Sn [I41/amd], Zn at infinite dilution
functional: ML-r²SCAN
enthalpy of solution from the pure element: 0.35 eV

Ca(001)/CdF2(111)
functional: ML-r2SCAN+rVV10
remark: this method failed a lab check
interfacial work of separation: 2.36 J m-2

CaZrGeO5 [P-1], Sc substituting for Zr (ScZr)
functional: ML-HSE
remark: further charges may be stable
(0/−1) level relative to the valence band maximum: 1.10 eV

chalcopyrite-ordered Ga2SbAs
functional: ML-HSE06 with spin-orbit coupling where it matters, averaged at 300 K, over all directions
⟨mh*⟩ (HSE06): 0.315 m0

KGaH4 [Pnma], H vacancy (VH)
functional: ML-DD-RSH-CAM
remark: further charges may be stable
(+1/0) level relative to the valence band maximum: 5.27 eV

Ba2ThTcO6 (110) surface [P-421c], from the bulk band edges
functional: ML-r²SCAN
ionization energy: 3.50 eV

Ti4TlN2 (023) surface [Cmcm]
functional: ML-r²SCAN
electron work function: 3.66 eV

B2NiRuO6 [P21/c], migration of the B vacancy, ion charge: 3, path: the easiest
functional: ML-r2SCAN+U on a learned potential's paths
barrier height for migration: 2.41 eV